Estimates from a network trained on simulations (not first-principles results).

amorphous (Ta2O5)0.47(TiO2)0.485(Bi2O3)0.045 | ML-DFT (r2SCAN) (remark: a learned potential made the glass) | total dielectric constant (electronic + ionic) 22.6
amorphous (ZrO2)0.63(HfO2)0.31(GeO2)0.06 | ML-DFT (r2SCAN) (remark: a learned potential made the glass) | total dielectric constant (electronic + ionic) 21.4
amorphous H69Si31 (density 1.818 g/cm³) | ML-DFT (r2SCAN) (remark: a learned potential made the glass) | total dielectric constant (electronic + ionic) 6.44
amorphous SiTiOx (Si:Ti = 89:11) | ML-DFT (r2SCAN) (remark: a learned potential made the glass) | total dielectric constant (electronic + ionic) 4.30
amorphous Si59C41 (density 2.428 g/cm³) | ML-DFT (r2SCAN) (remark: a learned potential made the glass) | total dielectric constant (electronic + ionic) 14.7
amorphous (SiO2)0.67(TiO2)0.266(P2O5)0.064 | ML-DFT (r2SCAN) (remark: a learned potential made the glass) | total dielectric constant (electronic + ionic) 5.78
amorphous H23B43Si34 at 2.069 g/cm³ | ML-DFT (r2SCAN) (remark: a learned potential made the glass) | total dielectric constant (electronic + ionic) 15.2
amorphous Sn43Ga32Fe25 oxide | ML-DFT (r2SCAN) (remark: a learned potential made the glass) | total dielectric constant (electronic + ionic) 13.7
amorphous S67Zn33 oxide | ML-DFT (r2SCAN) (remark: a learned potential made the glass) | total dielectric constant (electronic + ionic) 6.60
amorphous (ZnO)0.45(SnO2)0.4(SiO2)0.15 | ML-DFT (r2SCAN) (remark: a learned potential made the glass) | total dielectric constant (electronic + ionic) 12.6
amorphous Se64Ti36 oxide | ML-DFT (r2SCAN) (remark: a learned potential made the glass) | total dielectric constant (electronic + ionic) 14.8
amorphous (SiO2)0.585(Al2O3)0.22(WO3)0.195 | ML-DFT (r2SCAN) (remark: a learned potential made the glass) | total dielectric constant (electronic + ionic) 5.47